# Surrogate-model predictions for materials that may not exist

When AlVO4 (I-43m) is calculated with ML-r2SCAN meta-GGA, the r2SCAN electronic dielectric constant is 2.37. When YLi₃P₂S₈ (C2/c) is calculated with ML-r2SCAN meta-GGA, the r2SCAN electronic dielectric constant is 4.33. We ran ML-r2SCAN meta-GGA on Na₃SrBiO₅ (C2/m) and found that its electronic dielectric constant is 3.49. We ran ML-HSE06 hybrid DFT on NaPdGaF₆ (P3̄1c) and found that its electronic dielectric constant is 2.24.